Estimates from a network trained on simulations for known or invented materials:

Formula & Space group & Case & Theory & Remark & Result \\
\hline
hexagonal Ge3Lu5N & P63/mcm & - & ML-r2SCAN meta-GGA & - & enthalpy of formation -1.16 eV per atom \\
Zn3In2Te6 & R3 & (10-10) surface & ML-r2SCAN+rVV10 & - & surface energy σ 0.47 J/m2 \\
rhombohedral NiO6Se2Sr & R-3 & - & ML-r2SCAN+U & - & bulk modulus B_0 64 GPa \\
P6/mmm SrPd5(10-10) on R-3m Bi2Te3(0001) & - & - & ML-r2SCAN+rVV10 with HSE06 band edges & this method failed a lab check & n-type Schottky barrier -0.44 eV \\
amorphous Ga31Se69 & - & - & ML-r2SCAN+D3 & a learned potential made the glass & formation energy -0.41 eV per atom \\
LaScO3/LaAl0.75Lu0.25O3 on Sr0.5Pb0.5Zr0.75Ti0.25O3(001) & - & - & an ML model of a dielectric-dependent hybrid + spin-orbit coupling & this method failed a lab check & conduction band lineup (LaAl0.75Lu0.25O3 measured from LaScO3) -0.04 eV \\
trigonal HfO24Ti11 & P-31m & - & ML-r2SCAN meta-GGA & - & bulk modulus B_0 228 GPa \\
orthorhombic lanthanum oxyfluoride & Pnma & - & ML-r2SCAN meta-GGA & - & direction-averaged coefficient of linear thermal expansion (CLTE) at room temperature 11.7 ppm/K \\
hexagonal In9NaNi2 & P6/mmm & - & ML-r2SCAN+rVV10 & - & modulus of elasticity in shear 18.9 GPa \\
monoclinic Ge7Se24Si8Sn & P21/c & - & ML-r2SCAN meta-GGA & - & static relative permittivity 13.8 \\
orthorhombic BaK2O3Se3 & Fmm2 & T/K = 300 & ML-r2SCAN meta-GGA & - & lattice thermal conductivity without isotope scattering 0.65 W/(m·K) \\
rhombohedral FeNi3Si4 & R3 & - & ML-r2SCAN meta-GGA & - & ħω_p 1.97 eV \\
triclinic PH14C7SN7 & P1 & neutral N vacancy (VN), N-rich & ML-r2SCAN meta-GGA & - & formation enthalpy 2.18 eV \\
orthorhombic Ge2SSe & Pmc21 & O at the Se position (OSe), defect formation energy minimized over growth conditions & ML-r2SCAN+rVV10 with HSE06 band edges & further charges may be stable & formation energy ΔE_f with the Fermi level at the center of the bandgap 0.90 eV \\
amorphous Sb19As5Se64Te12 & - & - & an ML model of a learned potential & - & mass density 4.97 g cm⁻³ \\
Sr8Y3SbTe2 & Pm & - & ML-HSE06 hybrid DFT & - & estimated band gap 0.00 eV \\
AgCuIn2S4 & I-42m & Sn on In's site, in the growth that favours it most & ML-r2SCAN with HSE06 band edges & further charges may be stable & formation energy ΔE_f with the Fermi level at the center of the bandgap 0.23 eV \\
orthorhombic CFrNO & Ima2 & - & ML-r2SCAN meta-GGA & - & static relative permittivity 5.92 \\
amorphous Sb21As9S55Se15 & - & - & ML-r2SCAN with HSE06's shift & a learned potential made the glass; this method failed a lab check & estimated Tauc gap energy E_T 1.66 eV \\
amorphous Zr0.9Al0.1O1.418N0.355 & - & - & ML-r2SCAN meta-GGA & a learned potential made the glass & static relative permittivity 25.1 \\
C dissolved in Ir at 450 K & - & - & ML-r2SCAN meta-GGA & - & grain-boundary segregation free energy ΔG_seg -1.24 eV \\
orthorhombic CFGdN2 & Pnma & - & ML-r2SCAN+rVV10 & - & bulk modulus B_0 98 GPa \\
Fe dissolved in Cu at 850 K & - & - & ML-r2SCAN meta-GGA & - & grain-boundary segregation free energy ΔG_seg -0.15 eV \\
FrBaBiBr6 & P312 & - & ML-r2SCAN+rVV10 & - & electron effective mass m* 1.25 m_e \\
AlSb/InP heterojunction (substrate: GaP0.375Sb0.625(110)) & - & - & ML-HSE06 + spin-orbit coupling & this method failed a lab check & conduction band lineup (InP measured from AlSb) -0.38 eV \\
amorphous P17As42Se41 & - & - & ML-r2SCAN+rVV10 & a learned potential made the glass & mass density 4.21 g cm⁻³ \\
F-43m TaRuSb(110)/Fm-3m CsH(100) heterostructure & - & - & ML-r2SCAN+rVV10 with HSE06 band edges & - & valence band lineup (TaRuSb measured from CsH) 2.26 eV \\
monoclinic C2O6Th & P21 & - & ML-r2SCAN meta-GGA & - & optical dielectric constant 2.99 \\
amorphous 70.1HfO2–20.8Al2O3–9.1B2O3 (mol%) & - & - & ML-r2SCAN with HSE06's shift & a learned potential made the glass; this method failed a lab check & estimated Tauc gap energy E_T 5.72 eV \\
tetragonal CrPtRh2 & P4/mmm & - & ML-r2SCAN meta-GGA & - & bulk modulus B_0 236 GPa \\
monoclinic Ba3Ca12Cd17O33Sr & C2/m & - & ML-r2SCAN meta-GGA & - & electron effective mass m* 0.33 m_e \\
TaPd4 & I4/m & (110) surface & ML-r2SCAN meta-GGA & - & F adsorption energy (r2SCAN) -1.48 eV \\